Machine-learning estimates, not calculations

{"formula": "diamond (C)", "case": "Br substitutional neighboring a C interstitial", "xc": "ML-predicted HSE06 hybrid DFT", "remark": "shallow levels aren't counted", "transition level above valence band (0/-1) [eV]": 3.94}
{"formula": "β-N4Si3", "case": "Si-site Ge neighboring Si-site Ta", "xc": "estimated HSE06 hybrid DFT", "remark": "shallow levels aren't counted", "transition level above valence band (0/-1) [eV]": 3.87}
{"formula": "ordered Hf0.5Zr0.5O2", "sg": "Pc", "case": "Hf-site Sc neighboring an interstitial Co atom, atomically ordered alloy", "xc": "ML-HSE06 hybrid DFT", "remark": "shallow levels aren't counted", "transition level above valence band (0/-1) [eV]": 4.37}
{"formula": "alpha-Al2O3", "case": "O-site N neighboring an interstitial Na atom", "xc": "ML-estimated HSE06 hybrid DFT", "remark": "shallow levels aren't counted", "transition level above valence band (+4/+2) [eV]": 0.63}
{"formula": "bixbyite In2O3", "sg": "Ia-3", "case": "O-site Te neighboring an interstitial Cu atom", "xc": "ML-estimated HSE06 hybrid DFT", "remark": "shallow levels aren't counted", "transition level above valence band (+4/+2) [eV]": 0.67}
{"formula": "beta-Ga2O3", "case": "Ga-site Mo neighboring an interstitial N atom", "xc": "ML-estimated HSE06 hybrid DFT", "remark": "shallow levels aren't counted", "transition level above valence band (+1/0) [eV]": 2.65}
{"formula": "2H-MoS2", "sg": "P63/mmc", "case": "Mo-site Y neighboring an interstitial O atom", "xc": "surrogate HSE06 hybrid DFT", "remark": "shallow levels aren't counted", "transition level above valence band (-1/-2) [eV]": 0.8}
{"formula": "α-quartz O2Si", "sg": "P3221", "case": "Si-site Ga neighboring an interstitial vanadium atom", "xc": "ML-estimated HSE06 hybrid DFT", "remark": "shallow levels aren't counted", "transition level above valence band (+1/0) [eV]": 4.49}
{"formula": "m-HfO2", "case": "Hf-site Ag neighboring Hf-site Ba", "xc": "estimated HSE06 hybrid DFT", "remark": "shallow levels aren't counted", "transition level above valence band (-3/-4) [eV]": 2.63}
{"formula": "m-O2Zr", "case": "Zr-site Fe neighboring Zr-site La", "xc": "surrogate HSE06 hybrid DFT", "remark": "shallow levels aren't counted", "transition level above valence band (+1/0) [eV]": 0.7}
{"formula": "2H-WSe2", "sg": "P63/mmc", "case": "Sb on W's site next to interstitial C", "xc": "ML-estimated HSE06 hybrid DFT", "remark": "shallow levels aren't counted", "transition level above valence band (0/-1) [eV]": 1.42}
{"formula": "GaN", "case": "Ga-site Ge neighboring Ga-site Sr", "xc": "estimated HSE06 hybrid DFT", "remark": "shallow levels aren't counted", "transition level above valence band (+1/0) [eV]": 0.36}
{"formula": "cubic O3Y2", "case": "interstitial Fe atom neighboring an interstitial Li atom", "xc": "estimated HSE06 hybrid DFT", "remark": "shallow levels aren't counted", "transition level above valence band (+2/+1) [eV]": 3.41}
{"formula": "antiferrodistortive O3SrTi", "case": "Sr-site In neighboring Ti-site Ta", "xc": "ML-HSE06 hybrid DFT", "remark": "shallow levels aren't counted", "transition level above valence band (+2/+1) [eV]": 3.34}
{"formula": "OZn", "case": "Zn-site Ga neighboring Zn-site Mo", "xc": "surrogate HSE06 hybrid DFT", "remark": "shallow levels aren't counted", "transition level above valence band (+2/+1) [eV]": 2.33}
{"formula": "Si2N2O", "sg": "Cmc21", "case": "As on Si's site next to Be on Si's site", "xc": "ML-HSE06 hybrid DFT", "remark": "shallow levels aren't counted", "transition level above valence band (+1/0) [eV]": 0.3}